formula & symmetry & theory & remark & result \\
\hline
ThCuRbS3 & Cmcm & ML-r2SCAN+rVV10 & without LO-TO splitting & highest zone-center phonon frequency 332 cm⁻¹ \\
Na2Se(111) [Fm-3m] with an Ir(111) [Fm-3m] overlayer & - & ML-r2SCAN+rVV10 & this method failed a lab check & work of separation 0.73 J/m² \\